Rough figures, taken from calculations and perturbed at random.

In the approximate r2SCAN+rVV10 with HSE06 band edges description of monolayer MoxW1−xTe2 (x = 0.25) stacked on monolayer MoTeS (remark: unreliable, as it has next to no gap), the ΔEc (Mo0.25W0.75Te2 relative to MoTeS) is about 0.98 eV.
The approximate HSE06 hybrid DFT prediction for the pair binding energy (isolated defects minus complex) for EF at midgap of the C–Ti complex (C_S–Ti_Mo) in molybdenite (molybdenum disulfide) (P63/mmc) is -0.1 eV.
Question: For diffusion of the Cu_Be-V_Be complex in hexagonal BeO (beryllium oxide) (P63mc, wurtzite, charge state -2, unpaired electrons: 1), what is the migration barrier within the (0 0 1) plane in approximate r2SCAN meta-GGA? Answer: 1.45 eV.
Here the ΔEv (In0.125Al0.4375Ga0.4375N relative to In0.1875Al0.8125N) for the In0.125Al0.4375Ga0.4375N/InxAl1−xN (x = 0.1875) heterojunction, pseudomorphic on GaN(0001) (remark: this method failed a lab check: barrier for holes) is given by approximate HSE06 + spin-orbit coupling as 0.2 eV.
Note that the approximate HSE06 hybrid DFT transition level (1−/3−) below Ec for the Ge–H complex (Ge_Si–H_i) in beta-silicon nitride (P63/m) (remark: some electrons of Ge_Si–H_i(-3) may be the host's own) is about 0.5 eV.
With exchange and correlation described by approximate HSE06 hybrid DFT, the metastable triple acceptor level (2−/3−) above Ev for an In dopant on a Hf site (In_Hf) in polar orthorhombic hafnium oxide (Pca21) (remark: some electrons of In_Hf(-3) may be the host's own; the host may rearrange around In_Hf(-3)) is 5.21 eV.
Estimated ΔEv (ZrS2 relative to HfSe3) for HfSe3 on ZrS2 (remark: this method failed a lab check: barrier for holes) (approximate r2SCAN+rVV10 with HSE06 band edges): about -1.15 eV.
The approximate HSE06 hybrid DFT value of the pair binding energy (isolated defects minus complex) for (Zn_Al-V_N)¹⁺ from Zn_Al¹⁻ + V_N²⁺ for the Zn–vacancy complex (Zn_Al–V_N) in wurtzite aluminum nitride is 1.9 eV.
The value we adopt for the approximate HSE06 hybrid DFT ΔEv (In0.5Ga0.5P relative to GaAs) of the In0.5Ga0.5P/GaAs(001) heterojunction is about -0.24 eV.
The approximate r2SCAN+rVV10 with HSE06 band edges functional places the ΔEv (MoSTe relative to PtTeSe) for monolayer PtTeSe stacked on monolayer MoSTe (remark: unreliable, as it has next to no gap; this method failed a lab check: barrier for holes) at 0.9 eV.
For boron incorporated on aluminum, gallium or indium sites at the interface between In0.5Al0.5As and the In0.5Ga0.5As(001) substrate (sheet concentration of 1.44×10¹⁴ atoms/cm²), the change in the band offsets of In0.5Al0.5As relative to In0.5Ga0.5As expected from approximate HSE06 hybrid DFT is about 0.0 eV.
The entry for In_Al or In_Ga at the AlAs/GaAs(001) interface (sheet concentration of 1.56×10¹⁴ atoms/cm²) records the approximate r2SCAN meta-GGA change in the band offsets of AlAs relative to GaAs as about 0.0 eV.
Estimated double acceptor level (1−/2−) above Ev for the Zr–vacancy complex (Zr_Sc–V_O) in cubic scandium oxide (Ia-3) (approximate PBE0): 5.8 eV.
Estimated 3D migration barrier for Ti migration by the vacancy mechanism in BN (F-43m, zinc-blende, on B's site, paired with a vacancy of B, charge -2) (approximate r2SCAN meta-GGA): 4.7 eV.
Here the transition level (0/2−) above Ev for Zn on Ga's site next to a vacancy of In in CuAu-I ordered InGaAs2 (P-4m2, an ordered alloy) (remark: Zn_Ga–v_In(0) can rearrange into a lower defect; the host may rearrange around Zn_Ga–v_In(0); the host may rearrange around Zn_Ga–v_In(-2); at or just beyond a band edge in HSE06) is given by approximate HSE06 hybrid DFT as about 0.52 eV.
In the case of the AlP1−xSbx (x = 0.5625)/GaP1−xSbx (x = 0.5625) heterojunction, pseudomorphic on In0.625Al0.375P(001), the ΔEc (GaP0.4375Sb0.5625 relative to AlP0.4375Sb0.5625) from approximate HSE06 + spin-orbit coupling is about 0.20 eV.
